Surrogate-model predictions

Formula & Space group & System & Method & Result \\
\hline
4H-carborundum & P63mc & pair made of a C interstitial and F at the C position & ML-hybrid DFT (HSE06) & pair binding energy for neutral pair from neutral constituents (energy released on pairing) 4.99 eV \\
polar orthorhombic hafnium dioxide & Pca21 & pair made of Sr at the Hf position and S at the O position & ML-predicted hybrid DFT (HSE06) & pair binding energy for Fermi level at the host's own trapped hole's level (energy released on pairing) 0.9 eV \\